Sr<sub>2</sub>(PO<sub>4</sub>)Cl (No. 82) by ML-r2SCAN+U => widest phonon gap 370 cm-1
Ti10SiGe3C3 (Pmc21) by ML-DFT (r2SCAN) => interband ε2 (3 eV) 14.8
Ti<sub>2</sub>Fe<sub>3</sub>Te<sub>3</sub> (No. 63) by ML-DFT (r2SCAN) => largest atomic moment 2.67 μB
Ti<sub>3</sub>SnC (No. 63) by ML-DFT (r2SCAN) => cohesive energy with spin-orbit coupling 5.64 eV/atom
C<sub>15</sub>H<sub>14</sub>N<sub>2</sub>OSe (No. 2) by ML-r2SCAN with spin–orbit coupling => valence spin splitting 0.00 meV
CaBrF (No. 129) by ML-r2SCAN with spin–orbit coupling => valence spin splitting 0.00 meV
Ga<sub>3</sub>Te<sub>2</sub>S (No. 71) by ML-r2SCAN+rVV10 => daylight through a 10 nm film 29.1 %
rutile CuF<sub>2</sub> (No. 136), for T = 300 K by ML-DFT (r2SCAN) => four phonon percent of heat carrying phonons scattering 14.2
Co2PdTa4S12 (C2/m) by ML-r2SCAN+rVV10 => states at the Fermi level 0.0677 per eV per atom
Ti<sub>4</sub>SiAsN<sub>2</sub> (No. 187) by ML-DFT (r2SCAN) => interband ε2 (0.5 eV) 51
BaSrCaV2O8 (R-3) by ML-DFT (r2SCAN) => strongest infrared line's intensity 4000 km/mol
Ag<sub>2</sub>TeBr<sub>4</sub> (No. 87) by ML-r2SCAN+rVV10 => electron mass (along c) 2.42 m_e
Sr<sub>2</sub>Bi<sub>6</sub>Rh (No. 225) by ML-DFT (r2SCAN) => plasmonic quality −ε1/ε2 at 633 nm 0.67
SrMgTi<sub>2</sub>O<sub>6</sub> (No. 63) by ML-r2SCAN shifted to the HSE06 gap => Abbe number 24.8
InOCl (Pca21), at 300 K by ML-r2SCAN+rVV10 => heat capacity weighted anharmonic linewidth percent of frequency 2.36
chalcopyrite AgGaTe<sub>2</sub> by ML-r2SCAN+rVV10 and r2SCAN => largest harvesting figure 0.12 GPa